Estimates for ideal, clean interfaces

- Cu(001) on top of C(001) (diamond structure): surrogate r2SCAN+rVV10 (remark: this method failed its lab check) separation work 2.62 J/m²
- GaSb(100) with a PrMg₂(100) overlayer: surrogate r2SCAN+rVV10 (remark: this method failed a lab check: work of separation) ideal work of separation (W_sep) 2.35 J/m²
- WS₂(0001) with a LaZn₅(10-10) overlayer: surrogate r2SCAN+rVV10 (remark: this method failed a lab check: work of separation) ideal work of separation (W_sep) 1 J/m²
- tetragonal BaTiO₃(210) with a Li₂S(110) overlayer: surrogate r2SCAN+rVV10 ideal work of separation (W_sep) 0.94 J/m²
- Bi₂O₂Se(101) with a Be(10-11) overlayer: surrogate r2SCAN+rVV10 (remark: this method failed a lab check: work of separation) ideal work of separation (W_sep) 0.78 J/m²
- MgAu(111) with a Ta₃AlC₂(0001) overlayer: surrogate r2SCAN+rVV10 ideal work of separation (W_sep) 3.03 J/m²
- Si(100) with a Ti₂C(100) overlayer: surrogate r2SCAN+rVV10 (remark: this method failed a lab check: work of separation) ideal work of separation (W_sep) 2.63 J/m²
- WSi₂(101) with a CuSe₂(010) overlayer: surrogate r2SCAN+rVV10 ideal work of separation (W_sep) 1.53 J/m²
- Tm(10-10) with a TiRu(111) overlayer: surrogate r2SCAN+rVV10 ideal work of separation (W_sep) 3.99 J/m²
- Fdd2 Y3Ge5(001) on Ibam SiSe2(010): surrogate r2SCAN+rVV10 (remark: this method failed a lab check: work of separation) ideal work of separation (W_sep) 0.56 J/m²
- Ga(010) on top of TiO₂(100) (rutile structure): surrogate r2SCAN+rVV10 (remark: this method failed a lab check: a work of adhesion's change between two substrates) separation work 0.53 J/m²
- Cu₁₅Si₄(110) with a Mn₂Au(103) overlayer: surrogate r2SCAN+rVV10 ideal work of separation (W_sep) 2.72 J/m²